Estimated by a model fitted to DFT

formula & theory & remark & W_sep [J m⁻²] \\
\hline
tantalum phosphide (101) [I4₁md] grown on Y₄C₅(010) [Pbam] & ML-estimated r²SCAN+rVV10 & - & 2.79 \\
Ti₂GaC(0001) [P6₃/mmc] grown on gadolinium antimonide (100) [Fm3̄m] & ML-estimated r²SCAN+rVV10 & - & 2.99 \\
xenon(100) [Fm3̄m] grown on zirconia(100) [P4₂/nmc] & ML-estimated r²SCAN+rVV10 & - & 0.2 \\
yttrium dihydride (111) [Fm3̄m] grown on silver thiophosphate (010) [Pmn2₁] & ML-estimated r²SCAN+rVV10 & this method failed a lab check: work of separation & 1.72 \\
tantalum nitride (112̄0) [P6̄2m] grown on germanium dioxide (100) [P4₂/mnm] & ML-estimated r²SCAN+rVV10 & this method failed a lab check: work of separation & 1.82 \\
strontium orthovanadate (011̄2) [R3̄m] grown on lanthanum gallate (100) [Pnma] & ML-estimated r²SCAN+rVV10 & - & 1.52 \\
I4/mmm MoSi2(101) on F-43m GaSb(110) & ML-estimated r²SCAN+rVV10 & this method failed a lab check: work of separation & 1.49 \\
Pm-3m CoGa(111) on P-3m1 PtTe2(0001) & ML-estimated r²SCAN+rVV10 & - & 2.17 \\
thorium monophosphide (100) [Fm3̄m] grown on rubidium selenide (110) [Fm3̄m] & ML-estimated r²SCAN+rVV10 & this method failed a lab check: work of separation & 0.57 \\
thorium monoselenide (100) [Fm3̄m] grown on Co₂FeAl(110) [Fm3̄m] & ML-estimated r²SCAN+rVV10 & - & 2.59 \\
Hf₃Al₃C₅(0001) [P6₃/mmc] grown on calcium fluoride (111) [Fm3̄m] & ML-estimated r²SCAN+rVV10 & this method failed a lab check: work of separation & 1.28 \\
Ti₃Ge(110) [I4̄] grown on TbHg(110) [Pm3̄m] & ML-estimated r²SCAN+rVV10 & - & 2.56 \\
yttrium monosilicide (111) [Cmcm] grown on Rb₂CaH₄(001) [I4/mmm] & ML-estimated r²SCAN+rVV10 & this method failed a lab check: work of separation & 0.49 \\
tantalum nitride (101̄0) [P6̄2m] grown on platinum(111) [Fm3̄m] & ML-estimated r²SCAN+rVV10 & - & 4.56 \\
cesium lead fluoride (110) [Pm3̄m] grown on lead titanate (100) [P4mm] & ML-estimated r²SCAN+rVV10 & - & 1.32 \\
copper(111) [Fm3̄m] grown on NbIr₃(111) [Pm3̄m] & ML-estimated r²SCAN+rVV10 & - & 4.04 \\